{"compound": "Co4Ti3Ge4", "space_group": "Immm", "method": "ML-r2SCAN", "largest atomic magnetic moment [μB]": 0.97}